β-Al1.25In0.5Ga0.25O3/β-AlIn0.5Ga0.5O3 on β-Al0.5In0.25Ga1.25O3(001) | an ML model of a dielectric-dependent hybrid + spin-orbit coupling (remark: this method failed a lab check) | conduction band offset of β-AlIn0.5Ga0.5O3 with respect to β-Al1.25In0.5Ga0.25O3: -0.31 eV
hexagonal TmSiO3F (No. 190) | ML-r²SCAN | static ε_r: 8.6